Estimated by a model fitted to DFT

formula & system & method & migration barrier [eV] \\
\hline
ZnSe (zinc selenide) & diffusion of the W$_{\mathrm{Zn}}$-V$_{\mathrm{Zn}}$ complex, 2+ charge state & ML-estimated hybrid DFT (HSE06) & 1.98 \\
ZnO (zinc oxide) & titanium interstitial migration, 2+ charge state & ML-predicted DFT (r2SCAN) & 1.06 \\